Machine-learning estimates for real and hypothetical materials

Calculations on a neutral O vacancy defect (Vac<sub>O</sub>) in C<sub>6</sub>H<sub>9</sub>N<sub>2</sub>O<sub>5</sub>P (R-3m) (O-rich limit) with ML-r2SCAN+rVV10 yield a ΔE<sub>f</sub> of 3.70 eV.
Calculations on a neutral F vacancy defect (Vac<sub>F</sub>) in KIn<sub>2</sub>F<sub>7</sub> (Cmmm) (F-rich limit) with ML-r²SCAN yield a ΔE<sub>f</sub> of 4.92 eV.
With ML-r²SCAN, we obtain for a neutral N vacancy in SrTaN2 (P4/nmm) (N-rich) a ΔE<sub>f</sub> of 3.40 eV.
With ML-r²SCAN, we obtain for a neutral Ti vacancy defect (Vac<sub>Ti</sub>) in Ti<sub>8</sub>Ge<sub>2</sub>C<sub>3</sub>N<sub>3</sub> (P-3m1) (Ti-rich limit) a ΔE<sub>f</sub> of 3.48 eV.
Calculations on a neutral Ca vacancy defect (Vac<sub>Ca</sub>) in calcium titanate (Pm-3m) (Ca-rich limit) with ML-r²SCAN yield a ΔE<sub>f</sub> of 8.71 eV.
Calculations on a neutral O vacancy in Li2PaO4 (Pbca) (O-rich) with ML-r2SCAN+U yield a ΔE<sub>f</sub> of 0.02 eV.
Calculations on a neutral Sr vacancy defect (Vac<sub>Sr</sub>) in Sr<sub>3</sub>Cr(BO<sub>3</sub>)<sub>3</sub> (R-3) (Sr-rich limit) with ML-r²SCAN yield a ΔE<sub>f</sub> of 8.77 eV.
With ML-r²SCAN, we obtain for a neutral Th vacancy defect (Vac<sub>Th</sub>) in ThTi<sub>7</sub>SiRu<sub>5</sub> (P-4m2) (Th-rich limit) a ΔE<sub>f</sub> of 2.65 eV.
With ML-r2SCAN+rVV10, we obtain for a neutral Li vacancy in LiLaY2Te4S (R3) (Li-rich) a ΔE<sub>f</sub> of 2.56 eV.
Calculations on a neutral Tb vacancy defect (Vac<sub>Tb</sub>) in Cs<sub>2</sub>NdTbTe<sub>4</sub> (P2/c) (Tb-rich limit) with ML-r²SCAN yield a ΔE<sub>f</sub> of 7.36 eV.
Calculations on a neutral Si vacancy in Y8Si5As (I-4) (Si-rich) with ML-r²SCAN yield a ΔE<sub>f</sub> of 2.86 eV.
Calculations on a neutral Ag vacancy defect (Vac<sub>Ag</sub>) in Rb<sub>2</sub>AgNbTe<sub>4</sub> (Fddd) (Ag-rich limit) with ML-r2SCAN+rVV10 yield a ΔE<sub>f</sub> of 1.19 eV.
Calculations on a neutral S vacancy defect (Vac<sub>S</sub>) in Na<sub>6</sub>Al<sub>4</sub>SiS<sub>7</sub> (C2/m) (S-rich limit) with ML-r2SCAN+rVV10 yield a ΔE<sub>f</sub> of 4.32 eV.
With ML-r²SCAN, we obtain for a neutral O vacancy in Eu2Ru2O7 (Fd-3m) (O-rich) a ΔE<sub>f</sub> of 3.40 eV.
Calculations on a neutral Ag vacancy defect (Vac<sub>Ag</sub>) in AgIr<sub>4</sub>Cu (F-43m) (Ag-rich limit) with ML-r²SCAN yield a ΔE<sub>f</sub> of 0.93 eV.
Calculations on V_K⁰ in RbK2Bi2InS6 (P-3m1, no. 164) (K-rich) with ML-r²SCAN yield a ΔE<sub>f</sub> of 3.57 eV.